Learned estimates of DFT results for possibly hypothetical materials.

At the ML-r²SCAN level, the (111) surface of Ca4SeS3 (Pm-3m) shows an ionization potential of 5.13 eV. According to ML-HSE, orthorhombic ZnSn2F6 (Fdd2) has an estimated band gap of 4.83 eV. According to ML-HSE, orthorhombic ordered Ba0.5Ca0.5O (Pna21) has an estimated band gap of 4.29 eV. At the ML-r²SCAN+rVV10 with HSE06 band edges level, F-43m ZnTe(111)A on P4/nmm LaOF(101) shows a valence offset (film less substrate) of 2.87 eV.